Estimates, from a fitted model

# ML-estimated band gap [electron volts]; ML-estimated room-temperature thermal conductivity [W/(m K)]
Lu4MgSeO10: 4.53 1.8
FeBBiS4: 1.27 1.4
monoclinic AgGaTe3Zn [Cm, no. 8]: 1.28 1.2
ordered Rb5Bi3Br13.5Cl0.5: 2.52 0.25
RbHo2Ag3S5: 2.36 0.73
cubic RuS0.78Se1.17 [Pa-3, no. 205]: 1.09 12
Tm3ZrIn9C10: 1.00 4.7
CeInBr2Se2: 2.20 0.9
Ba5SrO6: 4.10 1.3
H1.8F0.2: 12.20 3.2
Ga0.04In1.96Se3: 1.78 1.2
CaSi0.9Ge0.1N2: 4.61 7.7
NaNiInO3: 2.91 4.6
Be0.23Zn0.77Se: 3.16 5.5
Rb3Er3P4Se16: 2.07 0.8
Ag0.3Na0.2GePb1.75S4: 1.98 0.51
BaZnBr4: 5.39 0.62
Yb0.1Lu1.9CdSe4: 1.89 2.1
MnYK9P2S12: 2.63 0.9
As2S0.78Se2.22: 1.95 1.2
NaSmSiO4: 6.19 2.1
Lu0.4Tb0.6VO4: 3.56 6.6
Sm0.15Eu0.85O: 0.90 1.8
K2Mg2W3CO14: 4.05 1.5